Crystal; Space group; Theory; Minimum unscreened plasma energy over polarizations [eV]
In₉Pd₂Al₃; Immm, No. 71; ML-r2SCAN; 4.96
TbIr9Si4; I4/mcm; ML-r2SCAN; 1.95
PtMnCuO₆; P3̄1c, No. 163; ML-r2SCAN; 1.31
La2Rh2Si3; C2/m; ML-r2SCAN; 2.85
Al₅InLa₄Sr; P6̄m2, No. 187; ML-r2SCAN; 1.89
Zr2Fe3Si; Cmcm; ML-r2SCAN; 2.27
Al₇NiCa₂; P4mm, No. 99; ML-r2SCAN; 2.63
ErScBe9Zn9Si6; P63/mmc; ML-r2SCAN; 2.88